Compound, Space group, Theory, Mean electron mass [electron masses]
CsScSiS₄, "P4/m, #83", ML-r2SCAN+rVV10, 1.49
Ca₂Mg₃H₁₀, "P222, #16", ML-DFT-r2SCAN, 0.86
Li₇TiZn₇B₁₀O₂₇, "P1, #1", ML-DFT-r2SCAN, 0.89
CaMgS₂O₄, "Imma, #74", "ML-r2SCAN+rVV10, without spin-orbit coupling, over all directions", 0.97
FrCuI₂, "R3̄m, #166", ML-r2SCAN+rVV10, 0.42
C₈H₁₆N₄S₂, "C2/c, #15", ML-r2SCAN+rVV10, 3.1
Cu₂FeAlO₄, "P2/c, #13", ML-r2SCAN+U, 6.7
YCrS3, Pnma, "ML-r2SCAN, over all directions", 0.74
CoSbS₄, "C2/m, #12", ML-r2SCAN+rVV10, 0.91
CuIn₂SiO₆, "P1, #1", ML-DFT-r2SCAN, 9.7
Nd₂Mn₃Be₈GeO₁₆, "R3̄, #148", ML-r2SCAN+U, 0.76
C12H15ClN2OSe, P-1, ML-r2SCAN+rVV10, 5.6
Al₁₅In₂Ga₃Sb₁₀As₁₀, "P4̄m2, #115", "ML-r2SCAN+rVV10, without spin-orbit coupling, over all directions", 0.252
BaCa₂MnH₈, "P3̄m1, #164", ML-DFT-r2SCAN, 2.75
Na₂DyTcO₆, "P2₁/c, #14", ML-DFT-r2SCAN, 0.93
Mg₂GeSiN₄, "I4̄2m, #121", ML-DFT-r2SCAN, 0.31